# Output of a DFT surrogate for real and hypothetical materials

ML-r2SCAN meta-GGA gives Ga5Pt3Ca2 (Ibam, No. 72) an estimated band gap in the presence of spin-orbit coupling of 0.0 eV.
ML-r2SCAN+rVV10 gives AlNa3K6Sb4 (P6_3/mmc, No. 194) a basal-plane hole effective mass of 2.8 m0.
ML-r2SCAN meta-GGA predicts that CuCa4O5 (P2/c, No. 13) has a cell volume per atom of 13 Å3/atom.
ML-r2SCAN+rVV10 gives I4/mmm WSi2(001) on Fd-3m ZnGa2O4(100) a shortest film–substrate distance of 1.6 Å.